Calculated results with some random noise added

GeO2 (space group P42/mnm), interstitial Al diffusion, rutile, charge +3 / approximate r2SCAN / energy barrier for diffusion (excluding formation) (along [0 0 1]): 0.38 eV
HfO2 (space group P21/c), vacancy-mediated Sr diffusion, monoclinic, on Hf's site, paired with a vacancy of Hf, charge -6 / approximate r2SCAN (remark: The guest and the vacancy have formal charges of one sign, so they may repel, and be kept together only by the definition) / hopping barrier for long-range diffusion (within the (1 0 0) plane): 3.1 eV
Y3Al5O12 (space group Ia-3d), In migration by the interstitial mechanism, garnet, charge +1 / approximate r2SCAN / activation energy for migration (in all three dimensions): 0.45 eV